Machine-learning estimates for possibly hypothetical materials (not simulated directly).

Q: What does ML-r2SCAN give for B2MgPtO6 in R-3 (at 300 K)?
A: The lattice thermal conductivity of a polycrystal with 100 nm grains is 13 W/(m K).